Rough figures, taken from calculations and perturbed at random

We ran approximate HSE06 on a hydrogen–hydrogen defect pair (Hᵢ–Hᵢ) in theta-Al₂O₃ and found that its binding energy (positive if they attract) (H_i(+1) + H_i(+1) → H_i–H_i(+2)) is -0.24 eV.
When a carbon–chlorine defect pair (Cᵢ–Cl_C) in 4H-SiC is calculated with approximate HSE06 (remark: Cl_C–C_i(0) has rearranged away from the named sites), the binding energy (positive if they attract) (between neutral defects) is 4.14 eV.
When a vacancy–germanium defect pair (V_Si–Ge_Si) in Si is calculated with approximate HSE06 (remark: the host may rearrange around Ge_Si–v_Si(-2); the host may rearrange around v_Si(-2)), the binding energy (positive if they attract) (Fermi level at the conduction band's bottom) is 0.02 eV.
When a magnesium–aluminum defect pair (Mg_Zn–Al_Zn) in InGaZnO₄ in No. 10 (ordered mixed crystal) is calculated with approximate HSE06, the binding energy (positive if they attract) (Al_Zn(+1) + Mg_Zn(0) → Al_Zn–Mg_Zn(+1)) is -0.45 eV.
When a vacancy–scandium defect pair (V_Al–Sc_Al) in AlN is calculated with approximate HSE06 (remark: Sc_Al–v_Al can rearrange into a lower defect; v_Al can rearrange into a lower defect), the binding energy (positive if they attract) (between neutral defects) is 0.84 eV.
When a sulfur–lanthanum defect pair (S_O–La_Hf) in m-HfO₂ is calculated with approximate HSE06 (remark: the host may rearrange around La_Hf–S_O(+7); La_Hf–S_O(+7) may not be converged; the host may rearrange around La_Hf(+1); the host may rearrange around S_O(+6); S_O(+6) may not be converged; a level of La_Hf–S_O may be missing), the binding energy (positive if they attract) (La_Hf(+1) + S_O(+6) → La_Hf–S_O(+7)) is 1.09 eV.
We ran approximate HSE06 on a silicon–fluorine defect pair (Si_Hf–F_O) in ordered Hf₀.₅Zr₀.₅O₂ in No. 7 (ordered mixed crystal) and found that its binding energy (positive if they attract) (between neutral defects) is 0.8 eV.
We ran approximate HSE06 on an iron–calcium defect pair (Fe_Ga–Ca_Ga) in monoclinic Ga₂O₃ and found that its binding energy (positive if they attract) (Fermi level at the conduction band's bottom) is -0.56 eV.
We ran approximate HSE06 on F on O's site next to a vacancy of In in bixbyite In2O3 in Ia-3 and found that its binding energy (positive if they attract) (F_O(+1) + v_In(-3) → F_O–v_In(-2)) is 1.7 eV.